Rough figures, taken from calculations and perturbed at random.

We report the approximate HSE association energy (positive if bound) for neutral pair from neutral constituents for the complex formed by C on the Si site and a F interstitial defect (C_Si–F_i) in 4H-SiC (remark: the host may rearrange around C_Si–F_i(0); C_Si–F_i can rearrange into a lower defect) as about 1.86 eV.
When an aluminum antimonide/Al0.5Ga0.5Sb heterostructure, (001) orientation, at the in-plane lattice constant of InAs is treated with approximate HSE06+SOC, the CBO (Al0.5Ga0.5Sb − AlSb) is 0.16 eV.
The approximate r²SCAN energy required to form a vacancy for In migration by the vacancy mechanism in Rh (Fm-3m, fcc, on Rh's site, paired with a vacancy of Rh) is about 2.0 eV.
Using approximate r²SCAN, we find that the segregation energy per point defect for a (20-21) grain boundary in Ru with S in hole 1 and O in hole 2 is about -2.0 eV.
Entry for the complex formed by Ti at the Mg position and a Mg monovacancy (TiMg–VMg) in MgO (Fm-3m, cubic): approximate HSE (2+/+) charge transition level below the CBM = about 5.95 eV.
Note that the approximate HSE association energy (positive if bound) for neutral pair from neutral constituents for the complex formed by S at the P position and S at the P position (SP–SP) in zinc-blende GaP (remark: the host may rearrange around S_P–S_P(0)) is about 1.17 eV.
The approximate HSE number for the migration energy along [1 0 0] of H_i migration in polar orthorhombic HfO2 (Pca21, orthorhombic, q = -1) is about 1.4 eV.
Modelling Ni_i migration in β-Ga2O3 (C2/m, monoclinic, q = +2, unpaired electrons: 2) with approximate HSE, one finds that the migration energy along [0 1 0] is about 0.69 eV.
Going by approximate HSE06+SOC, the VBO (AlSb − InAs) for an aluminum antimonide/indium arsenide heterostructure, (001) orientation, at the in-plane lattice constant of InAs should be about 0.23 eV.
For the complex formed by Y at the Al position and Zr at the Al position (YAl–ZrAl) in 2H-AlN, we find the approximate HSE association energy (positive if bound) for neutral pair from neutral constituents to be 0.3 eV.
Based on approximate HSE, the (2-/3-) charge transition level below the CBM for the complex formed by Sr at the Hf position and Ta at the Hf position (SrHf–TaHf) in HfZrO4 (Pc, monoclinic, an ordered alloy) is estimated at 0.0 eV.
According to approximate r²SCAN, the relative energy of the most stable configuration found at 4.5 Å separation (q = -2, closest pair set to zero) for the complex formed by B at the Ga position and Li at the Ga position (BGa–LiGa) in wurtzite GaN equals 0.05 eV.
System: diffusion of Zn-site Al via Zn vacancies in wurtzite ZnO (P63mc, hexagonal, q = -1); functional: approximate r²SCAN; migration barrier ΔEm in all three dimensions (upper limit): 2.0 eV.
Approximate PBE0 predicts the association energy (positive if bound) for C_O•• + Na_i• → (C_O–Na_i)••• for C on O's site next to interstitial Na in alpha-quartz SiO2 (P3221) (remark: C_O–Na_i(+3) may not be converged; the host may rearrange around C_O–Na_i(+3)) to be -2.10 eV.
For diffusion of O-site Cl via O vacancies in monoclinic ZrO2 (P21/c, monoclinic, q = +3), the (1 0 0) in-plane migration barrier at the approximate r²SCAN level of theory is 1.64 eV.
If approximate HSE is used for an interstitial chlorine atom at the interface of In0.5Al0.5P grown on (001)-oriented In0.5Ga0.5P (1.55×10¹⁴ per cm²), the resulting energy of an interstitial at the interface relative to the main interface site is about 0.0 eV.
The approximate r²SCAN migration barrier ΔEm in all three dimensions (upper limit) for Si_i migration in ordered zinc-blende InGaAs2 (P-4m2, tetragonal, q = +2) is 1.4 eV.
The approximate HSE functional places the partition energy ΔE_part (Si0.5Ge0.5 − Si) for Te substituting for Ge or Si at the Si0.5Ge0.5/Si(001) heterointerface (1.69×10¹⁴ per cm²) (remark: the alloy is an ordered stand-in) at 0.14 eV.
